Approximate values from a learned model for possibly hypothetical materials (not calculations).

When the Ca1 Ir1 Sc4 (201) surface (Pmma, no. 51) is calculated with ML-PBEsol, the work function is 3.1 eV.
We ran ML-r²SCAN on the ditungsten boride (100) surface (Fddd, no. 70) and found that its work function is 4.9 eV.